Estimates, from a fitted model

Columns: ML-estimated optical refractive index; ML-estimated elastic modulus E [gigapascals]; ML-estimated thermal conductivity [W/mK]
Sr6Li2Y2As2O15 is 1.81 124 1.53
Mg5Cd2Ni3Te7S3 is 2.69 43.6 1.07
Mn0.6Fe0.4Al2O4 is 1.80 215 5.8
Li2CuF4 is 1.43 78 2.61
Na2NiS2O14H12 is 1.50 41.3 1.52
Ca1.03Mn0.84Mg0.115Fe0.012Ga0.003C2O6 is 1.69 102 3.84
CsC2AuN2 is 1.67 18.1 1.42
RbGaTe2 (No. 122) is 2.48 24.8 1.33
La0.05Fe0.95SnSbO6 is 2.15 232 9.7
Bi2Te0.08Se2.92 is 5.26 49.2 0.98
C6FeK3S6 is 1.94 22.6 1.77
Lu2Ga4O9 is 1.93 229 7.6
BaCrFeO4 is 2.10 122 3.11
RbNaSO4 is 1.50 46.6 1.28
Mg0.0175Sr0.0175Zr0.035La0.93N is 2.92 141 2.42
EuCl1.7Br0.3 is 1.80 43.8 1.00
MgTiSe3 (No. 159) is 3.45 69 1.18
Rb3ScZr5H2F14 is 1.91 70 1.55
RbY(WO4)2 is 2.03 99 2.81
Al2Fe3Ge3O12 is 1.92 212 4.10
SnBi6Se10 is 5.18 51 0.73
B2Fe0.009Mg0.001Mn0.98O6Sc0.04Sn0.97 is 1.83 179 7.5
Sb3BrO4 is 2.23 44.3 1.50
Rb2PtBr6 is 2.06 17.8 0.65